Surrogate-model predictions

* rhombohedral LiPb (11-20) on cubic LaMg (100): ML-r2SCAN+rVV10 interface separation energy 1.5 J/m^2
* trigonal Ta2C (0001) on cubic Fe (110): ML-r2SCAN+rVV10 interface separation energy 5.2 J/m^2
* δ-TaNi3 (100) on trigonal BaMg2Bi2 (10-11): ML-r2SCAN+rVV10 (remark: this method failed a lab check: work of separation) interface separation energy 1.7 J/m^2
* rutile-type IrO2 (110) on cubic Mo3Si (100): ML-r2SCAN+rVV10 interface separation energy 3.4 J/m^2
* hexagonal V2AlC (0001) on orthorhombic perovskite BaTiO3 (100): ML-r2SCAN+rVV10 (remark: this method failed a lab check: work of separation) interface separation energy 3.2 J/m^2
* cubic LaZn (110) on cubic TaIr3 (111): ML-r2SCAN+rVV10 interface separation energy 3.5 J/m^2
* hexagonal Ti2InN (0001) on body-centered cubic Na (110): ML-r2SCAN+rVV10 interface separation energy 1.6 J/m^2
* CsCl-type HoMg (100) on FeB-type TiB (101): ML-r2SCAN+rVV10 interface separation energy 3.3 J/m^2
* P4/mmm FeNi(101) on Pm-3m SrTl(111): ML-r2SCAN+rVV10 interface separation energy 2.1 J/m^2
* tetragonal MgF2 (100) on tetragonal Ca4Sb2O (001): ML-r2SCAN+rVV10 interface separation energy 0.7 J/m^2
* rhombohedral Cs2O (0001) on trigonal CaMg2Bi2 (0001): ML-r2SCAN+rVV10 interface separation energy 0.2 J/m^2
* hexagonal WC (11-20) on cubic SrTl (111): ML-r2SCAN+rVV10 interface separation energy 2.5 J/m^2
* hexagonal ScB2 (10-11) on hexagonal Tb (10-11): ML-r2SCAN+rVV10 interface separation energy 2.6 J/m^2
* Fddd TiSi2(010) on Fd-3m LiGa(110): ML-r2SCAN+rVV10 interface separation energy 1.8 J/m^2
* delafossite PtCoO2 (0001) on CrB-type NiB (110): ML-r2SCAN+rVV10 interface separation energy 4.8 J/m^2
* hexagonal Hf5Ge3 (0001) on trigonal La2O2Se (0001): ML-r2SCAN+rVV10 (remark: this method failed a lab check: work of separation) interface separation energy 1.8 J/m^2
* D03 Fe3Si (110) on tetragonal Pd4Se (100): ML-r2SCAN+rVV10 interface separation energy 4 J/m^2
* Pnma CaSnO3(001) on P-3m1 Ho2O2Se(01-11): ML-r2SCAN+rVV10 interface separation energy 1.1 J/m^2
* D03 LaMg3 (111) on rhombohedral NiTiO3 (0001): ML-r2SCAN+rVV10 (remark: this method failed a lab check: work of separation) interface separation energy 2.9 J/m^2
* tetragonal FeNi (001) on cubic LaZn (100): ML-r2SCAN+rVV10 interface separation energy 3.3 J/m^2
* tetragonal MoO2 (100) on orthorhombic SrCaSi (001): ML-r2SCAN+rVV10 (remark: this method failed a lab check: work of separation) interface separation energy 1.9 J/m^2
* face-centered cubic Au (100) on orthorhombic ZrPtGe (101): ML-r2SCAN+rVV10 interface separation energy 2.6 J/m^2
* I4/mmm SnF4(001) on Fdd2 Sr3As4(110): ML-r2SCAN+rVV10 interface separation energy 1.1 J/m^2
* P63/mmc V2GaC(0001) on Cmcm La3TaO7(100): ML-r2SCAN+rVV10 (remark: this method failed a lab check: work of separation) interface separation energy 0.7 J/m^2
* hexagonal Ti2GaC (0001) on cubic TiIr3 (111): ML-r2SCAN+rVV10 interface separation energy 5.7 J/m^2
* Pm-3m LaSn3(110) on P63/mmc Mo2GaC(10-12): ML-r2SCAN+rVV10 interface separation energy 2.1 J/m^2
* trigonal Ta2C (0001) on hexagonal YGa2 (10-11): ML-r2SCAN+rVV10 interface separation energy 3.6 J/m^2
* body-centered cubic W (100) on cubic CsCl (100): ML-r2SCAN+rVV10 (remark: this method failed a lab check: work of separation) interface separation energy 0.8 J/m^2
* orthorhombic Ni2Si (101) on face-centered cubic Al (111): ML-r2SCAN+rVV10 interface separation energy 3.2 J/m^2
* hexagonal ZrB2 (10-11) on trigonal MgO2H2 (0001): ML-r2SCAN+rVV10 (remark: this method failed a lab check: work of separation) interface separation energy 0.7 J/m^2
* face-centered cubic Au (110) on tetragonal CoPt (001): ML-r2SCAN+rVV10 interface separation energy 3.2 J/m^2
* tetragonal Ir3Si (101) on orthorhombic CoGe2 (110): ML-r2SCAN+rVV10 interface separation energy 3.9 J/m^2